Estimated by a model fitted to DFT

When the Rh2P (100) [Fm-3m]/C (0001) [P63/mmc] interface is calculated with ML-predicted r2SCAN+rVV10, the work of separation (WoS) is 1.28 J/m^2.
We ran ML-predicted r2SCAN+rVV10 on Cmcm ZrSi2(021) on I4/mmm SrGa4(101) and found that its work of separation (WoS) is 1.79 J/m^2.
We ran ML-predicted r2SCAN+rVV10 on the LaMg3 (111) [Fm-3m]/B6O (0001) [R-3m] interface (remark: this method failed a lab check: work of separation) and found that its work of separation (WoS) is 3.77 J/m^2.
When the HoRh (110) [Pm-3m]/Nb2Se (001) [C2/m] interface is calculated with ML-predicted r2SCAN+rVV10, the work of separation (WoS) is 1.96 J/m^2.
When P63/mmc Sm(0001) on I4/mmm TiGa3(001) is calculated with ML-predicted r2SCAN+rVV10, the work of separation (WoS) is 2.83 J/m^2.
When the Nb5Se4 (100) [I4/m]/MoO2 (001) [P42/mnm] interface is calculated with ML-predicted r2SCAN+rVV10, the work of separation (WoS) is 0.58 J/m^2.
When the Ho (10-10) [P63/mmc]/TiTc (100) [Pm-3m] interface is calculated with ML-predicted r2SCAN+rVV10, the work of separation (WoS) is 4.06 J/m^2.
We ran ML-predicted r2SCAN+rVV10 on the Hf2S (0001) [P63/mmc]/TbPO4 (110) [I41/amd] interface (remark: this method failed a lab check: work of separation) and found that its work of separation (WoS) is 2 J/m^2.
When the MnAs (10-10) [P63/mmc]/Tb2O2Te (103) [I4/mmm] interface is calculated with ML-predicted r2SCAN+rVV10 (remark: this method failed a lab check: work of separation), the work of separation (WoS) is 0.92 J/m^2.
When the InVO4 (010) [Cmcm]/K2PtCl6 (111) [Fm-3m] interface is calculated with ML-predicted r2SCAN+rVV10, the work of separation (WoS) is 0.42 J/m^2.
We ran ML-predicted r2SCAN+rVV10 on the LaSe (100) [Fm-3m]/TiIr3 (100) [Pm-3m] interface and found that its work of separation (WoS) is 2.76 J/m^2.
We ran ML-predicted r2SCAN+rVV10 on P63/mmc Ru(10-11) on Pnma IrGe(001) and found that its work of separation (WoS) is 3.93 J/m^2.
We ran ML-predicted r2SCAN+rVV10 on R-3m NiBr2(0001) on P-1 Te3SeO8(001) and found that its work of separation (WoS) is 0.17 J/m^2.
When the Li2O (111) [Fm-3m]/CdF2 (111) [Fm-3m] interface is calculated with ML-predicted r2SCAN+rVV10, the work of separation (WoS) is 0.56 J/m^2.
We ran ML-predicted r2SCAN+rVV10 on the LaTe (100) [Fm-3m]/YOF (01-12) [R-3m] interface (remark: this method failed a lab check: work of separation) and found that its work of separation (WoS) is 0.81 J/m^2.
When Pm-3m TiRe(110) on Im-3 IrAs3(110) is calculated with ML-predicted r2SCAN+rVV10 (remark: this method failed a lab check: work of separation), the work of separation (WoS) is 3.5 J/m^2.
We ran ML-predicted r2SCAN+rVV10 on the TaAs2 (20-1) [C2/m]/HfO2 (10-1) [P21/c] interface (remark: this method failed a lab check: work of separation) and found that its work of separation (WoS) is 1.28 J/m^2.
We ran ML-predicted r2SCAN+rVV10 on the PdGa (100) [P213]/Nd2O2S (0001) [P-3m1] interface (remark: this method failed a lab check: work of separation) and found that its work of separation (WoS) is 0.96 J/m^2.
When the ThTe (110) [Pm-3m]/Ca3WO6 (010) [P21/c] interface is calculated with ML-predicted r2SCAN+rVV10 (remark: this method failed a lab check: work of separation), the work of separation (WoS) is 1.9 J/m^2.
We ran ML-predicted r2SCAN+rVV10 on the Pd7Se2 (10-1) [P21/c]/La2Sn2O7 (100) [Fd-3m] interface (remark: this method failed a lab check: work of separation) and found that its work of separation (WoS) is 1.44 J/m^2.
We ran ML-predicted r2SCAN+rVV10 on the RbCl (100) [Fm-3m]/C (100) [Fd-3m] interface and found that its work of separation (WoS) is 0.33 J/m^2.
We ran ML-predicted r2SCAN+rVV10 on the LaRh2 (110) [Fd-3m]/Mg2Sn (110) [Fm-3m] interface (remark: this method failed a lab check: work of separation) and found that its work of separation (WoS) is 2.39 J/m^2.
We ran ML-predicted r2SCAN+rVV10 on the Cu3Sn (001) [Pmmn]/TiIr3 (100) [Pm-3m] interface and found that its work of separation (WoS) is 3.74 J/m^2.
When the LaTe (100) [Fm-3m]/SrSe (100) [Fm-3m] interface is calculated with ML-predicted r2SCAN+rVV10 (remark: this method failed a lab check: work of separation), the work of separation (WoS) is 0.98 J/m^2.
We ran ML-predicted r2SCAN+rVV10 on the ZrMo2 (100) [Fd-3m]/LaSb (100) [Fm-3m] interface and found that its work of separation (WoS) is 2.18 J/m^2.
When the TiB (210) [Pnma]/CaCl2 (110) [Pnnm] interface is calculated with ML-predicted r2SCAN+rVV10 (remark: this method failed a lab check: work of separation), the work of separation (WoS) is 0.71 J/m^2.
We ran ML-predicted r2SCAN+rVV10 on the LiTl (100) [Pm-3m]/BN (100) [F-43m] interface (remark: this method failed a lab check: work of separation) and found that its work of separation (WoS) is 2.15 J/m^2.
We ran ML-predicted r2SCAN+rVV10 on Rh (001) deposited on PtSi (111) (remark: this method has passed no lab check, and failed one on pairs that react) and found that its interfacial cleavage energy is 4.29 J/m^2.
When the Be (0001) [P63/mmc]/MgAl2C2 (0001) [P-3m1] interface is calculated with ML-predicted r2SCAN+rVV10 (remark: this method failed a lab check: work of separation), the work of separation (WoS) is 1.56 J/m^2.
When the Nb (111) [Im-3m]/Rh (111) [Fm-3m] interface is calculated with ML-predicted r2SCAN+rVV10, the work of separation (WoS) is 4.87 J/m^2.
When the Sb2S3 (101) [Pnma]/ZnS (110) [F-43m] interface is calculated with ML-predicted r2SCAN+rVV10, the work of separation (WoS) is 0.29 J/m^2.
We ran ML-predicted r2SCAN+rVV10 on Im-3m Nb(100) on C2/c BiO2(11-1) (remark: this method failed a lab check: work of separation) and found that its work of separation (WoS) is 5.33 J/m^2.